Neural-network predictions for real and hypothetical materials:

ML-DFT-r2SCAN gives a neutral Ga vacancy in Be3Ga8Te6S3 (R3m) (Ga-rich growth conditions) a formation energy of 1.3 eV.
ML-DFT-r2SCAN predicts that a neutral Ca vacancy in Ca2HfIr3Ge4 (P-4m2) (Ca-rich growth conditions) has a formation energy of 3.6 eV.